Estimated by a model fitted to DFT

| formula | space group | system | theory | remark | (−4/−5) thermodynamic transition level above the valence band edge [eV] |
|---|---|---|---|---|---|
| HfO2 | Pca21 | Nb on Hf's site next to Si on Hf's site | estimated HSE06 hybrid DFT | shallow levels aren't counted | 5.94 |